ML-HSE06 gives double perovskite Sr₂MnTeO₆ (P2₁/c) a predicted Eg of 2.71 eV.
ML-HSE06 predicts that Cs₂NbAt₂Br₄ (I4/mmm) has a predicted Eg of 1.09 eV.
ML-HSE06 gives C₄H₁₀V₁₆O₈ (P2₁/c) a predicted Eg of 0.00 eV.
ML-HSE06 gives SrNdAlGeO₆ (P4/n) (remark: 4f levels left out) a predicted Eg of 5.50 eV.
ML-HSE06 predicts that Na₃TiGe₂MoClO₁₀ (P4/nmm) has a predicted Eg of 4.04 eV.
ML-HSE06 gives Ni2As2O7 (Cc) a predicted Eg of 4.16 eV.
ML-HSE06+D3 predicts that P4Te3S3 (Pmc21) has a predicted Eg of 0.49 eV.
ML-HSE06 gives Ga₁₄AlAsO₂₄ (P1) a predicted Eg of 3.05 eV.
ML-HSE06 gives K₂LuClO₆ (Fm-3m) a predicted Eg of 3.88 eV.
ML-HSE06 predicts that CuInSb₂Se₅ (Cmc2₁) has a predicted Eg of 0.95 eV.
ML-HSE06 predicts that K₃NaSe₄ (Immm) has a predicted Eg of 1.47 eV.
ML-HSE06 with spin-orbit coupling gives MgCd₂S₃ (Imm2) a predicted Eg of 2.79 eV.
ML-HSEsol predicts that Ba₂Be₂O(BO₃)₂ (P-1) has a predicted Eg of 6.14 eV.
ML-HSE06 predicts that LaBiGa₂Te₄ (P2/m) has a predicted Eg of 0.17 eV.
ML-HSE06 gives ZrSi11N16 (Pm) a predicted Eg of 3.81 eV.
ML-DD-r2SCANH with spin-orbit coupling predicts that UZrTa₂O₁₀ (Fddd) has a predicted Eg of 4.67 eV.
ML-HSE06 predicts that CsNaUCl6 (P-31c) has a predicted Eg of 3.38 eV.
ML-HSE06 gives LaO(NO3) (P-421m) a predicted Eg of 4.52 eV.
ML-HSE06 gives Sr₃Ca₆Zr₈Ga₃O₅ (Pm) a predicted Eg of 0.00 eV.
ML-HSE06 gives CsNaF2 (P4/nmm) a predicted Eg of 7.74 eV.
ML-HSE06 predicts that RbMn3(PO4)3 (Ima2) has a predicted Eg of 1.13 eV.
ML-HSE06 gives CsLuGeSe₃ (P2₁/m) a predicted Eg of 1.51 eV.
ML-HSE06 predicts that BeIBr (P4212) has a predicted Eg of 5.41 eV.
ML-HSEsol predicts that NaSGeN (Pnma) has a predicted Eg of 3.75 eV.
ML-HSE06 predicts that Ca₆Ag₂AuN (P2₁/c) has a predicted Eg of 0.00 eV.
ML-HSE06 predicts that YFeSe3 (I41/amd) has a predicted Eg of 0.96 eV.
ML-HSE06+D3 gives AsPS₃ (P2₁/c) a predicted Eg of 2.88 eV.
ML-HSE06 predicts that Ta₅Ga₂P (I4/mcm) has a predicted Eg of 0.00 eV.
ML-HSE06 predicts that C₃₀H₁₆CuN₆O₂ (P-1) has a predicted Eg of 2.24 eV.
ML-HSE06 gives GeNb₂Se₆ (C2/m) a predicted Eg of 0.00 eV.
ML-HSE06 gives Li2SrCaBr6 (R3) a predicted Eg of 6.02 eV.
ML-HSE06 gives CaB₂H₈ (Ccce) a predicted Eg of 6.17 eV.